Estimates for ideal, clean interfaces

At the ML-estimated r2SCAN+rVV10 level, a film of YPt$_{3}$(111) [Pm-3m] on CaCO$_{3}$(10-11) [R-3c] (remark: this method failed a lab check: work of separation) shows a work of separation of 0.9 J/m².
According to ML-estimated r2SCAN+rVV10, a film of Cr$_{3}$C$_{2}$(100) [Pnma] on NdCd(110) [Pm-3m] has a work of separation of 3.29 J/m².